Predictions of a model fitted to DFT for materials that may not exist:

When amorphous Si79Al21 oxynitride with 17% N is calculated with ML-r²SCAN+rVV10 (remark: a learned potential made the glass), the Young's modulus is 103 GPa.
When the CaNi$_2$As$_2$(1 0 3) surface in I4/mmm, tetragonal is calculated with ML-BEEF-vdW, on RPBE's structures, the adsorption energy of S by BEEF-vdW is -0.97 eV.
We ran ML-r²SCAN+rVV10 with HSE06 band edges on Zr$_3$Al$_3$C$_5$(0001) [P6$_3$/mmc] on top of Sb$_2$Te$_3$(0001) [R-3m] (remark: this method failed a lab check) and found that its electron barrier is -0.31 eV.
When the KAl$_2$Br$_7$(0 1 0) surface in P2$_1$/c, monoclinic (from the bulk band edges) is calculated with ML-HSE, the ionization potential is 7.92 eV.
We ran ML-r²SCAN+rVV10 on amorphous Hf58In22Cu20 oxide (remark: a learned potential made the glass) and found that its formation energy is -2.98 eV/atom.
We ran ML-GGA-PBEsol on SmRuC$_2$ in Amm2, orthorhombic and found that its resistivity at 300 K is 66 μΩ cm.
We ran ML-r²SCAN+rVV10 on Cd2ScS3 in P-3m1 and found that its bulk modulus is 84 GPa.
When the β-Ga$_2$O$_3$/β-Ga$_{0.75}$Al$_{1.25}$O$_3$ heterojunction, coherently strained to (−201)-oriented β-Al$_{0.25}$In$_{0.25}$Ga$_{1.5}$O$_3$ is calculated with an ML model of a dielectric-dependent hybrid + SOC (remark: this method failed a lab check), the hole barrier from the first layer into the second is 0.26 eV.